Estimates, from a fitted model

Each compound, then its ML-estimated incompressibility [GPa]
GeBMo 214
AgAu3BrF15 20.8
Nb2TeC2 99
MgP2 51
Al2Co5P (#140) 181
KCoH2OF4 26.4
Cs2Eu3S4 33.5
YAs12Os4 146
Co4Si2O7(OH)2 101
RbFe3N 72
HfTiP 152
Ca1.01Ge1.01Fe0.01Si0.98Te5 26.8
NiH2SeO5 54
Cd4Ta2O9 146
Ca2ZrO4 127
W0.18V2.82Au 199
P2PdC2 (#164) 50.0
ZrSnO4 199
CaB4 153
V5Ga3 149
CoC2 259
TiNi2 184
Ta4Al4Si 183
GeC 198
Ba2CrPO6 104